# Predictions of a model fitted to DFT (not simulated directly)

1. interface of β-Ga₂O₃ with β-Al₁.₂₅Ga₀.₇₅O₃, strained to β-Ga₂O₃ (001): an ML model of a dielectric-dependent hybrid + SOC (remark: this method failed a lab check) electron barrier from the first layer into the second 1.09 eV
2. interface of BiInO₃ with PbZrO₃, strained to Y₀.₅Bi₀.₅Ga₀.₇₅Lu₀.₂₅O₃ (001): an ML model of a dielectric-dependent hybrid + SOC (remark: this method failed a lab check) electron barrier from the first layer into the second -0.18 eV
3. β-Al1.5In0.25Sc0.25O3/β-AlGaO3 on β-Al1.25Ga0.75O3(−201): an ML model of a dielectric-dependent hybrid + SOC (remark: this method failed a lab check) electron barrier from the first layer into the second -0.38 eV
4. interface of BaTiO₃ with SrSn₀.₇₅Ti₀.₂₅O₃, strained to GdScO₃ (001): an ML model of a dielectric-dependent hybrid + SOC (remark: this method failed a lab check) electron barrier from the first layer into the second 1.35 eV
5. interface of PbSnO₃ with BiGaO₃, strained to SrTiO₃ (001): an ML model of a dielectric-dependent hybrid + SOC (remark: this method failed a lab check) electron barrier from the first layer into the second 0.37 eV
6. interface of β-Al₀.₇₅Ga₁.₂₅O₃ with β-Al₀.₇₅In₀.₂₅GaO₃, strained to β-Al₀.₅Ga₁.₅O₃ (001): an ML model of a dielectric-dependent hybrid + SOC (remark: this method failed a lab check) electron barrier from the first layer into the second -0.24 eV
7. interface of BaHf₀.₇₅Ti₀.₂₅O₃ with BaSn₀.₇₅Ge₀.₂₅O₃, strained to LaScO₃ (001): an ML model of a dielectric-dependent hybrid + SOC (remark: this method failed a lab check) electron barrier from the first layer into the second -2.01 eV
8. interface of YGaO₃ with SrGeO₃, strained to SrTiO₃ (001): an ML model of a dielectric-dependent hybrid + SOC (remark: this method failed a lab check) electron barrier from the first layer into the second -3.43 eV
9. interface of SrZr₀.₇₅Sn₀.₂₅O₃ with PbZr₀.₂₅Ti₀.₇₅O₃, strained to PbTiO₃ (001): an ML model of a dielectric-dependent hybrid + SOC (remark: this method failed a lab check) electron barrier from the first layer into the second -2.37 eV
10. β-Al1.5Ga0.5O3/β-Al0.75Ga1.25O3 on β-In0.25Ga1.75O3(010): an ML model of a dielectric-dependent hybrid + SOC (remark: this method failed a lab check) electron barrier from the first layer into the second -0.67 eV
11. interface of SrHfO₃ with KTaO₃, strained to SrTiO₃ (001): an ML model of a dielectric-dependent hybrid + SOC (remark: this method failed a lab check) electron barrier from the first layer into the second -2.43 eV
12. interface of CaSnO₃ with Y₀.₅Bi₀.₅ScO₃, strained to Y₀.₅Bi₀.₅ScO₃ (001): an ML model of a dielectric-dependent hybrid + SOC (remark: this method failed a lab check) electron barrier from the first layer into the second 1.09 eV
13. interface of β-Al₁.₂₅Ga₀.₇₅O₃ with β-Ga₂O₃, strained to β-Al₀.₂₅Ga₁.₇₅O₃ (010): an ML model of a dielectric-dependent hybrid + SOC (remark: this method failed a lab check) electron barrier from the first layer into the second -1.31 eV
14. BiSc0.5Lu0.5O3/LaAl0.25Sc0.75O3 on SrTiO3(001): an ML model of a dielectric-dependent hybrid + SOC (remark: this method failed a lab check) electron barrier from the first layer into the second 1.80 eV
15. interface of PbSnO₃ with K₀.₅Na₀.₅SbO₃, strained to LaScO₃ (001): an ML model of a dielectric-dependent hybrid + SOC (remark: this method failed a lab check) electron barrier from the first layer into the second -2.03 eV
16. interface of LaScO₃ with BaTiO₃, strained to PbSnO₃ (001): an ML model of a dielectric-dependent hybrid + SOC (remark: this method failed a lab check) electron barrier from the first layer into the second -2.77 eV